Estimated by a model fitted to DFT

Within estimated HSE06, one Li atom in place of a host Hf atom adjacent to C at an interstitial site in monoclinic HfO2 in P21/c is found to have a Fermi-level-dependent binding energy at mid-gap of 5.02 eV.
Within estimated HSE06, Cd on Ga's site next to Re on Ga's site in wurtzite GaN in P63mc is found to have a binding energy for E_F pinned at the conduction band's bottom of 0.06 eV.
A single N interstitial paired with the Li-on-Si substitution at nearest-neighbour distance in α-quartz SiO2 was studied in estimated HSE06, where its binding energy of the -2 complex equals 2.99 eV.
One Ca atom in place of a host Al atom directly beside a single Ta atom replacing Al in wurtzite AlN was studied in estimated HSE06, where its binding energy associated with Ca_Al(-1) + Ta_Al(+2) → Ca_Al–Ta_Al(+1) equals 1.21 eV.